## La3RuSn (Pm), (111) surface
ML-r2SCAN meta-GGA results
specific surface energy: 0.8 J m⁻²

## HfVSi (P4/nmm, no. 129), (100) surface plane
ML-r2SCAN meta-GGA results
specific surface energy: 2.7 J m⁻²

## BaLaGaO<sub>4</sub> (Cmcm, no. 63), (130) surface plane
ML-r2SCAN meta-GGA results
specific surface energy: 0.9 J m⁻²

## Li<sub>3</sub>N (P6<sub>3</sub>/m, no. 176), (21-30) surface plane
ML-r2SCAN meta-GGA results
specific surface energy: 0.7 J m⁻²

## MgZn (Cmcm, no. 63), (061) surface plane
ML-r2SCAN meta-GGA results
specific surface energy: 0.8 J m⁻²

## ScFe<sub>4</sub>B<sub>4</sub> (Pmm2, no. 25), (100) surface plane
ML-r2SCAN meta-GGA results
specific surface energy: 2.7 J m⁻²

## ZnMg<sub>15</sub>Te<sub>8</sub>Se<sub>8</sub> (C2, no. 5), (111) surface plane
ML-r2SCAN meta-GGA results
specific surface energy: 0.5 J m⁻²

## Rb<sub>2</sub>SrMgI<sub>6</sub> (P2<sub>1</sub>/c, no. 14), (11-1) surface plane
ML-r2SCAN+rVV10 results
specific surface energy: 0.2 J m⁻²

## Ba<sub>3</sub>HfTiZn<sub>3</sub>O<sub>10</sub> (Immm, no. 71), (011) surface plane
ML-r2SCAN meta-GGA results
specific surface energy: 1.0 J m⁻²

## HfZn8Si7Sb16 (I-4), (114) surface
ML-r2SCAN meta-GGA results
specific surface energy: 0.6 J m⁻²

## Ba2VS4 (I4/mmm), (100) surface
ML-r2SCAN+D4 results
specific surface energy: 0.5 J m⁻²

## CaMg<sub>8</sub>Hg<sub>3</sub>Zn<sub>4</sub>Se<sub>16</sub> (I-4m2, no. 119), (111) surface plane
ML-r2SCAN meta-GGA results
specific surface energy: 0.5 J m⁻²